Compound & Space group & System & Functional & Remark & Result \\
\hline
KBiBeF6 & P21/m & - & ML-HSE06 & - & estimated electronic band gap 6.83 eV \\
AuSiSe & R3m & (01-18) facet & ML-r²SCAN & - & specific surface energy 0.32 J m-2 \\
BaTmCuS3 & Pnma & at 300 K & ML-r²SCAN & - & phonon thermal conductivity of the isotopically pure crystal 2.44 W/(m K) \\
amorphous SnAlSiOx (Sn:Al:Si = 70:19:11) & - & - & ML-r2SCAN+rVV10 & a learned potential made the glass & mass density ρm 5.64 g cm⁻³ \\
AuSr/a-HfO2 & - & - & ML-r²SCAN & a learned potential made the glass & work of separation W_sep without relaxation 2.04 J m-2 \\
Ir4In3Al & P4/mmm & (100) surface & ML-r²SCAN & - & WF 4.47 eV \\
Li4Ca2ZnSi2N6 & C2/m & - & ML-r²SCAN & - & directionally averaged lattice thermal conductivity κl at 300 K for a monoisotopic composition (Peierls–Boltzmann equation, r2SCAN) 6.1 W/(m K) \\
GaAs/AlAs0.8125Sb0.1875 on InP(001) & - & - & ML-HSE06 with spin–orbit coupling & this method failed a lab check & electron barrier from the first layer into the second layer 0.42 eV \\
TlYSe2 & I4/mcm & at 300 K & ML-r2SCAN+rVV10 & - & phonon thermal conductivity of the isotopically pure crystal 1.00 W/(m K) \\
tetragonal zirconia-structured HfO2(001) covered by Al3Sc(111) & - & - & ML-r2SCAN+rVV10 with HSE06 band edges & - & barrier height ΦBn 1.48 eV \\
a-Al0.7Hf0.3O1.65 gate dielectric on single-layer WS2 & - & - & ML-r2SCAN with hybrid band edges & a learned potential made the glass; this method failed a lab check & conduction band offset (insulator minus the semiconductor) 1.95 eV \\
P-4m2 HgCdTe2(001) [zincblende (100)] on F-43m GaP(111)B & - & - & ML-r2SCAN+rVV10 with HSE06 band edges & - & hole barrier from the film into the substrate -0.16 eV \\